non-crystalline Ti–Si–Ta–La–O (20.6 at.% Ti, 9 at.% Si, 2.3 at.% Ta, 1.3 at.% La and 66.8 at.% O) was studied in an ML model of a learned potential, where its density equals 4.0 g/cm^3. Within ML-r2SCAN, SrN8Zn4 (space group I4/mmm) is found to have a ħω_p of 2.5 eV. Within ML-r2SCAN, a-NiFeNbSr (atomic ratio Ni:Fe:Nb:Sr = 35:34:17:14) (remark: a learned potential made the glass) is found to have a per-atom formation energy of 0.1 eV atom⁻¹. A nitrogen substitutional on oxygen in disodium selenite (Na2SeO3) (space group P-3) was studied in ML-r2SCAN with HSE06 band edges (remark: further charges may be stable), where its (+/0) donor level above the valence band equals 1.3 eV. A vanadium substitutional on tin in stannic sulfide (SnS2) (space group P6_3mc) was studied in ML-r2SCAN+rVV10 with HSE06 band edges (remark: further charges may be stable), where its (0/−) acceptor level above the valence band equals 1.7 eV. Within ML-r2SCAN+U, the ScCrO2Cl2 (1 2 2) surface (space group Pmm2) (from the bulk band edges) is found to have a valence band maximum below the vacuum level of 7.2 eV. a-TiNiAl (atomic ratio Ti:Ni:Al = 73:21:6) was studied in ML-r2SCAN (remark: a learned potential made the glass; the modulus is about 15% above a fully relaxed glass's), where its Young's modulus equals 100 GPa. The (01-11) surface of Sr9Ca3Al2TeO18 (space group P321) was studied in ML-r2SCAN, where its valence band maximum below the vacuum level equals 3.7 eV.